Machine-learning estimates, not calculations

Task: estimate the ML-estimated r²SCAN result for vacancy-mediated N diffusion on the Si sublattice in diamond-cubic Si (Fd-3m) (q=+1).
Answer: migration barrier 2.18 eV

Q: What does ML-r²SCAN give for Ru migration by the interstitial mechanism in ZnO (P63mc) (wurtzite, charge +1)?
A: The migration barrier is 0.91 eV.

Task: estimate the ML-estimated r²SCAN result for F hopping between interstitial positions in rutile TiO2 (P4_2/mnm) (q=+1).
Answer: migration barrier 1.53 eV

Task: estimate the ML-estimated HSE06 result for Ni hopping between interstitial positions in 3C-SiC (F-43m) (q=+2).
Answer: migration barrier 2.84 eV

Task: estimate the ML-r²SCAN result for Fe hopping between interstitial positions in rhombohedral YOF (R-3m) (q=+3).
Answer: migration barrier 2.13 eV

Task: estimate the surrogate r²SCAN result for Pd hopping between interstitial positions in rutile GeO2 (P4_2/mnm) (q=0).
Answer: migration barrier 0.39 eV

Q: What does estimated r²SCAN give for I migration by the interstitial mechanism in Sc2O3 (Ia-3) (bixbyite, charge +3)?
A: The migration barrier is 1.83 eV.

Q: What does ML-estimated HSE06 give for Ni hopping between interstitial positions in zinc-blende GaP (F-43m) (q=+1)?
A: The migration barrier is 0.42 eV.

Task: estimate the estimated r²SCAN result for Te hopping between interstitial positions in ordered crystalline InGaZnO4 (P2/m) (q=+2).
Answer: migration barrier 1.06 eV

Task: estimate the ML-HSE06 result for I migration by the interstitial mechanism in SnO2 (P42/mnm) (rutile, charge +3).
Answer: migration barrier 1.27 eV

Q: What does surrogate HSE06 give for Cd migration by the interstitial mechanism in SiO2 (P3221) (α-quartz, charge +2)?
A: The migration barrier is 0.16 eV.

Task: estimate the ML-r²SCAN result for Ga hopping between interstitial positions in zinc-blende ZnS (F-43m) (q=+3).
Answer: migration barrier 1.36 eV

Task: estimate the ML-estimated HSE06 result for P migration by the vacancy mechanism in MgO (Fm-3m) (rock-salt, on Mg's site, paired with a vacancy of Mg, charge -1).
Answer: migration barrier 2.69 eV

Task: estimate the surrogate HSE06 result for Cr hopping between interstitial positions in bulk 2H-WS2 (P6_3/mmc) (q=0).
Answer: migration barrier 0.83 eV

Q: What does ML-r²SCAN give for K migration by the interstitial mechanism in CaF2 (Fm-3m) (fluorite-type, charge +1)?
A: The migration barrier is 2.04 eV.

Task: estimate the ML-predicted r²SCAN result for N hopping between interstitial positions in polar orthorhombic HfO2 (Pca2_1) (q=+1).
Answer: migration barrier 1.43 eV